crystal; method; remark; result
interface of β-Al0.25In0.5Ga1.25O3 with β-(AlxGa1−x)2O3 (x = 0.125), coherently strained to (010)-oriented β-Al0.25Ga1.75O3; an ML model of a dielectric-dependent hybrid+SOC; this method failed a lab check; VBO (β-Al0.25In0.5Ga1.25O3 − β-Al0.25Ga1.75O3) 0.14 eV
interface of LaAlxLu1−xO3 (x = 0.5) with BaSnO3, coherently strained to (001)-oriented SrTiO3; an ML model of a dielectric-dependent hybrid+SOC; this method failed a lab check; VBO (LaAl0.5Lu0.5O3 − BaSnO3) 0.99 eV
β-Al1.25Ga0.75O3/β-Al0.5In0.25Ga1.25O3 on β-Al0.25In0.25Ga1.5O3(−201); an ML model of a dielectric-dependent hybrid+SOC; this method failed a lab check; VBO (β-Al1.25Ga0.75O3 − β-Al0.5In0.25Ga1.25O3) -0.37 eV
interface of β-AlxIn1−xGaO3 (x = 0.5) with β-(AlxGa1−x)2O3 (x = 0.375), coherently strained to (010)-oriented β-Al1.5Ga0.5O3; an ML model of a dielectric-dependent hybrid+SOC; this method failed a lab check; VBO (β-Al0.5In0.5GaO3 − β-Al0.75Ga1.25O3) 0.30 eV
interface of SrHfxGe1−xO3 (x = 0.5) with LaxBi1−xScO3 (x = 0.5), coherently strained to (001)-oriented Ca0.5Pb0.5Zr0.5Ge0.5O3; an ML model of a dielectric-dependent hybrid+SOC; this method failed a lab check; VBO (SrHf0.5Ge0.5O3 − La0.5Bi0.5ScO3) -1.36 eV
interface of SrxPb1−xTiO3 (x = 0.5) with BaSnxTi1−xO3 (x = 0.25), coherently strained to (001)-oriented KNbO3; an ML model of a dielectric-dependent hybrid+SOC; this method failed a lab check; VBO (Sr0.5Pb0.5TiO3 − BaSn0.25Ti0.75O3) 1.02 eV
interface of β-(AlxGa1−x)2O3 (x = 0.75) with β-Al1.25In0.25Ga0.5O3, coherently strained to (001)-oriented β-Al0.75Ga1.25O3; an ML model of a dielectric-dependent hybrid+SOC; this method failed a lab check; VBO (β-Al1.5Ga0.5O3 − β-Al1.25In0.25Ga0.5O3) -0.13 eV
interface of AgTaO3 with PbTiO3, coherently strained to (001)-oriented PbTiO3; an ML model of a dielectric-dependent hybrid+SOC; this method failed a lab check; VBO (AgTaO3 − PbTiO3) -0.51 eV
BaHf0.5Ge0.5O3/SrSnO3 on BaSnO3(001); an ML model of a dielectric-dependent hybrid+SOC; this method failed a lab check; VBO (BaHf0.5Ge0.5O3 − SrSnO3) 0.37 eV
interface of β-Al1.5In0.25Ga0.25O3 with β-AlInxGa1−xO3 (x = 0.25), coherently strained to (010)-oriented β-Al0.75Ga1.25O3; an ML model of a dielectric-dependent hybrid+SOC; this method failed a lab check; VBO (β-Al1.5In0.25Ga0.25O3 − β-AlIn0.25Ga0.75O3) -0.12 eV
interface of BaTiO3 with KNbxSb1−xO3 (x = 0.75), coherently strained to (001)-oriented CaTi0.5Hf0.5O3; an ML model of a dielectric-dependent hybrid+SOC; this method failed a lab check; VBO (BaTiO3 − KNb0.75Sb0.25O3) 0.57 eV
interface of β-Al0.25In0.5Ga1.25O3 with β-(AlxGa1−x)2O3 (x = 0.375), coherently strained to (010)-oriented β-Ga2O3; an ML model of a dielectric-dependent hybrid+SOC; this method failed a lab check; VBO (β-Al0.25In0.5Ga1.25O3 − β-Al0.75Ga1.25O3) 0.12 eV